Estimated by a model fitted to DFT

1. 4H-SiC, interstitial Cl next to interstitial Co: surrogate HSE06 binding energy associated with Cl_i(-1) + Co_i(0) → Cl_i–Co_i(-1) 0.77 eV